Estimated by a model fitted to DFT

[ML-estimated r²SCAN+rVV10] film of PdGe (101) on CuAl₂ (110): interfacial work of separation = 2.3 J/m²
[ML-estimated r²SCAN+rVV10] La(001) on Li2CO3(001) (zabuyelite structure) (remark: this method failed a lab check: a work of adhesion's change between two substrates): interfacial work of separation = 0.4 J/m²
[ML-estimated r²SCAN+rVV10] film of Co₂FeAl (110) on ZrAl₃ (101): interfacial work of separation = 3.4 J/m²
[ML-estimated r²SCAN+rVV10] film of ZrGe (010) on Co₂FeAl (111): interfacial work of separation = 4 J/m²